Values estimated by a neural network for materials that may not exist.

ML-r²SCAN+rVV10 with HSE06 band edges run on R-3m Ba3P2O8(0001) on P-3m1 SrMg2N2(0001) finished: valence offset (film less substrate) = -3.64 eV
ML-r2SCAN run on Zr₄FeSn in P4/mcc finished: estimated band gap = 0.00 eV
ML-r2SCAN run on Pt₃ZnB in P6̄2m finished: shear modulus = 52 GPa
ML-r2SCAN run on Zn₄MnNbN₆ in P2₁2₁2₁ finished: formation energy = -0.34 eV per atom
an ML model of a dielectric-dependent hybrid+SOC run on junction between Ba₀.₅Pb₀.₅SnO₃ and CaZr₀.₅Sn₀.₅O₃ on PrScO₃(001) (remark: this method failed a lab check) finished: hole barrier from the first layer into the second = 0.67 eV
ML-r2SCAN run on a-W₁₁Si₆₉B₂₀ (at.%) (remark: a learned potential made the glass) finished: density = 5.33 g/cm³
ML-r2SCAN run on amorphous Zn53Li28B19 oxide (remark: a learned potential made the glass) finished: static dielectric constant = 9.7
ML-r2SCAN run on Rb₂Ba₃Sb₂W₂O₁₅ in P1̄ finished: estimated band gap = 3.45 eV
ML-HSE06 run on CuMg₂GaSe₄ in I4̄2m, substitutional Sr impurity at the Se site (remark: further charges may be stable) finished: transition level above valence band (+1/0) = 1.52 eV
ML-r²SCAN+U run on Fe₂MoO₆ in Aea2 finished: formation energy = -1.72 eV per atom
ML-r²SCAN+rVV10 run on AgCl(110) on LaRh₂(100) (remark: this method failed a lab check) finished: work of separation = 2.24 J/m²
ML-r²SCAN+rVV10 run on a-(Y₂O₃)₀.₄₈₁(ZrO₂)₀.₃₄₁(SiO₂)₀.₁₇₈ (remark: a learned potential made the glass) finished: density = 4.98 g/cm³
ML-r²SCAN+rVV10 run on BeTe(110) on CaTe(100) (remark: this method failed a lab check) finished: work of separation = 0.21 J/m²
ML-r²SCAN+U+rVV10 run on Sc₂Cr₅Rh₃F₃₀ in I4mm finished: hole mass = 15.6 m_e
ML-r²SCAN with HSE06 band edges run on dibarium silicide in Pnma, substitutional Y impurity at the Ba site, under the most favorable growth conditions for the defect (remark: further charges may be stable) finished: formation energy with Fermi level in mid gap = -0.07 eV
ML-r²SCAN+rVV10 run on NaLi₃CdGe₂SSe₆ in Cc finished: estimated band gap = 2.28 eV
ML-r2SCAN run on BaKScF₆ in P3̄1c finished: shear modulus = 14.4 GPa
ML-r²SCAN+U run on GeSi₂O₂ in P4₂/mcm finished: shear modulus = 50 GPa
ML-r²SCAN, quasi-harmonic to first order run on S8Si in I4/mmm finished: mean linear thermal expansion at 300 K by r2SCAN = 21.9 10⁻⁶/K
an ML model of a dielectric-dependent hybrid+SOC run on junction between SrZr₀.₂₅Ge₀.₇₅O₃ and Sr₀.₅Pb₀.₅TiO₃ on BaTi₀.₂₅Ge₀.₇₅O₃(001) (remark: this method failed a lab check) finished: electron barrier from the first layer into the second = -0.94 eV
ML-r2SCAN run on SmCoSi in P4/nmm finished: bulk modulus = 77 GPa
ML-r2SCAN run on a-Hf₂₄In₅Si₁₈Se₅₃ (at.%) (remark: a learned potential made the glass) finished: static dielectric constant = 14.4
ML-RPBE run on zirconia (110) in C2/m finished: adsorption energy of S by RPBE = 0.98 eV
ML-HSE06 run on Cu2CdGeS4 in Pmn21, Al on Ge's site (remark: further charges may be stable) finished: transition level above valence band (0/-1) = 0.07 eV